ML estimates for materials that may not exist.

ML-DFT-r2SCAN run on amorphous silicon lanthanum tantalum oxynitride (Si0.92La0.04Ta0.04O1.085N0.61) (remark: a learned potential made the glass) finished: predicted electronic band gap taking tail states into account = 2.81 eV
ML-r2SCAN+D3 run on amorphous Ga0.36Se0.26S0.24Ge0.14 (remark: a learned potential made the glass) finished: predicted electronic band gap ignoring tail states = 1.93 eV
ML-r2SCAN+D3 run on amorphous S0.48Si0.35As0.17 (remark: a learned potential made the glass) finished: predicted electronic band gap ignoring tail states = 2.42 eV
ML-DFT-HSE06 run on amorphous Se30S70 (remark: a learned potential made the glass) finished: predicted electronic band gap ignoring tail states = 2.95 eV
ML-r2SCAN+D3 run on amorphous As15Ge20Te27S38 (remark: a learned potential made the glass) finished: predicted electronic band gap ignoring tail states = 1.44 eV
ML-DFT-r2SCAN run on amorphous Ti48Si36Sc16 oxide (remark: a learned potential made the glass) finished: predicted electronic band gap taking tail states into account = 3.08 eV
ML-DFT-HSE06 run on amorphous TiSiOx (Ti:Si = 55:45) (remark: a learned potential made the glass) finished: predicted electronic band gap taking tail states into account = 4.33 eV
ML-DFT-HSE06 run on amorphous tantalum silicon yttrium oxynitride (Ta0.43Si0.34Y0.23O1.278N0.548) (remark: a learned potential made the glass) finished: predicted electronic band gap taking tail states into account = 3.65 eV
ML-DFT-r2SCAN run on amorphous Si0.56Al0.22La0.22Ox (remark: a learned potential made the glass) finished: predicted electronic band gap taking tail states into account = 4.40 eV
ML-DFT-HSE06 run on amorphous La0.52Sr0.27Si0.21Ox (remark: a learned potential made the glass) finished: predicted electronic band gap taking tail states into account = 4.92 eV
ML-r2SCAN+D3 run on amorphous S0.51As0.49 (remark: a learned potential made the glass) finished: predicted electronic band gap ignoring tail states = 1.94 eV
ML-DFT-HSE06 run on amorphous Te0.48Sb0.43Si0.09 (remark: a learned potential made the glass) finished: predicted electronic band gap ignoring tail states = 1.28 eV